Surrogate-model predictions

Compound; Space group; System; Functional; Remark; Result
β-Si3N4; P63/m; complex of Ti substituting for Si and Zn in place of one Si atom; estimated HSE06; -; complex binding energy, Ti_Si(0) + Zn_Si(-2) → Ti_Si–Zn_Si(-2) 0.24 eV
Si2N2O; -; Ag interstitial [+2], orthorhombic; estimated r2SCAN; -; long-range migration barrier 0.64 eV
silicon; -; C interstitial in the -2 charge state; ML-predicted HSE06; -; migration barrier 0.74 eV
wurtzite GaN; -; Li at an interstitial site directly beside F on the N sublattice; estimated HSE06; -; binding energy (positive if they attract) (F_N(+2) + Li_i(+1) → F_N–Li_i(+3)) -1.01 eV
hafnon, HfSiO4; -; complex of a vacant O site and the Se-on-O substitution at nearest-neighbour separation; surrogate HSE06; shallow levels aren't counted; 0/-2 thermodynamic level (from VBM) 6.07 eV
HfZrO4; Pc; single In atom replacing Hf immediately neighbouring the Hf vacancy, an ordered alloy; ML-estimated HSE06; shallow levels aren't counted; 0/-1 level relative to the VBM 1.06 eV
monoclinic HfO2; -; interstitial K next to interstitial Ni; surrogate HSE06; shallow levels aren't counted; +4/+3 thermodynamic level (from VBM) 0.76 eV
C; Fd-3m; Al_C-Sr_C complex; surrogate HSE06; -; energy lowering upon pairing, Al_C(-1) + Sr_C(0) → Al_C–Sr_C(-1) 3.61 eV